Estimates for ideal, clean interfaces

Formula	Method	Work of interfacial separation [J/m2]
I41/amd Sn(100) on R-3m Bi(0001)	ML-predicted r²SCAN+rVV10	0.53